These calculated values have been blurred a little, so none is exact.

For a defect pair of a boron-on-silicon substitution and hydrogen in an interstitial position (B(Si)–Hᵢ) in zincblende SiGe (chemically ordered alloy) (remark: B_Si–H_i(0) can rearrange into a lower defect; B_Si(-1) can rearrange into a lower defect), the binding energy (positive if they attract) (between neutral defects) at the approximate hybrid DFT (HSE06) level of theory is about 1.41 eV.
If approximate hybrid DFT (HSE06) is used for a defect pair of an arsenic-on-germanium substitution and a fluorine-on-oxygen substitution (AsGe–FO) in rutile germanium(IV) oxide, the resulting binding energy (positive if they attract) (between neutral defects) is about 1.64 eV.
Modelling a defect pair of a germanium-on-lanthanum substitution and hydrogen in an interstitial position (Ge(La)–Hᵢ) in A-lanthanum sesquioxide (remark: the host may rearrange around Ge_La–H_i(0)) with approximate hybrid DFT (HSE06), one finds that the binding energy (positive if they attract) (between neutral defects) is about 3.2 eV.
Here the binding energy (positive if they attract) (between neutral defects) for a defect pair of an aluminum-on-tin substitution and an indium-on-tin substitution (AlSn–InSn) in rutile tin(IV) oxide (P4₂/mnm) is given by approximate hybrid DFT (HSE06) as 0.72 eV.
For a defect pair of a substitutional phosphorus dopant and a native carbon interstitial (P(C)–Cᵢ) in diamond (carbon) (remark: P_C–C_i(0) is lower with its parts further apart), approximate hybrid DFT (HSE06) gives the binding energy (positive if they attract) (between neutral defects) as 4.0 eV.
For Ge on C's site next to interstitial H in C (Fd-3m) (remark: Ge_C–H_i(0) is lower with its parts further apart), the binding energy (positive if they attract) (between neutral defects) expected from approximate hybrid DFT (HSE06) is -0.64 eV.
In the approximate hybrid DFT (HSE06) description of a defect pair of a scandium-on-silicon substitution and a vanadium-on-silicon substitution in 4H-carborundum (P6₃mc), the binding energy (positive if they attract) (between neutral defects) is about 1.60 eV.
For a system consisting of a defect pair of a tin-on-silicon substitution and a native oxygen interstitial (Sn(Si)–Oᵢ) in α-quartz silicon(IV) oxide (P3₂21), the approximate hybrid DFT (HSE06) binding energy (positive if they attract) (between neutral defects) is about 0.35 eV.
Turning to a defect pair of a fluorine-on-oxygen substitution and hydrogen in an interstitial position (F(O)–Hᵢ) in romarchite (tin(II) oxide), the approximate hybrid DFT (HSE06) binding energy (positive if they attract) (between neutral defects) amounts to about 0.70 eV.
For Al on Hf's site next to a vacancy of O in HfO2 (Pca21), the approximate hybrid DFT (HSE06) binding energy (positive if they attract) (between neutral defects) is about 3.40 eV.
The approximate hybrid DFT (HSE06) prediction for the binding energy (positive if they attract) (between neutral defects) of a defect pair of an yttrium-on-hafnium substitution and an yttrium-on-hafnium substitution (YHf–YHf) in hafnon (hafnium(IV) silicate) is 0.14 eV.
The binding energy (positive if they attract) (between neutral defects) obtained with approximate hybrid DFT (HSE06) for Hf on Y's site next to interstitial O in cubic Y2O3 (Ia-3) is 3.53 eV.
Within approximate hybrid DFT (HSE06), the binding energy (positive if they attract) (between neutral defects) for a defect pair of a titanium-on-silicon substitution and hydrogen in an interstitial position (Ti(Si)–Hᵢ) in beta-trisilicon tetranitride comes to about 1.10 eV.
Approximate hybrid DFT (HSE06) | a defect pair of an aluminum-on-germanium substitution and an yttrium-on-germanium substitution (AlGe–YGe) in alpha-quartz germanium(IV) oxide (remark: Al_Ge–Y_Ge can rearrange into a lower defect; Y_Ge can rearrange into a lower defect) | binding energy (positive if they attract) (between neutral defects) | about 1.35 eV
Entry for a defect pair of a boron-on-silicon substitution and a nitrogen-on-oxygen substitution (BSi–NO) in hafnon (hafnium(IV) silicate): approximate hybrid DFT (HSE06) binding energy (positive if they attract) (between neutral defects) = about 1.6 eV.
Result for a defect pair of a zinc-on-copper substitution and a missing copper atom (ZnCu–VCu) in red copper oxide (Cu₂O) (Pn3̄m) (remark: the host may rearrange around v_Cu(0)), approximate hybrid DFT (HSE06) level, binding energy (positive if they attract) (between neutral defects): about 2.4 eV.
